Predictions of a model fitted to DFT for materials that may not exist (not first-principles results).

crystal & symmetry & case & method & remark & result \\
\hline
triclinic C$_{16}$H$_{15}$Br$_{3}$S$_{2}$ & P$\bar{1}$ & - & ML-r2SCAN+rVV10 & - & hole eff. mass 6.0 mₑ \\
Ga$_{0.375}$In$_{0.625}$As/Ga$_{0.875}$In$_{0.125}$As, coherently strained to (001)-oriented InP & - & - & ML-HSE06 + spin-orbit coupling & this method failed a lab check & E$_{v}$(In$_{0.625}$Ga$_{0.375}$As) - E$_{v}$(In$_{0.125}$Ga$_{0.875}$As) -0.10 eV \\
orthorhombic AgAlCl$_{4}$(110) & Cmmm & from the bulk band edges & ML-r2SCAN & - & valence band maximum below the vacuum level 7.00 eV \\
a-Ge$_{0.69}$Sr$_{0.2}$Te$_{0.11}$O$_{1.8}$ & - & - & ML-r2SCAN with HSE06's shift & a learned potential made the glass; this method failed a lab check & predicted band gap energy by the Tauc method 4.29 eV \\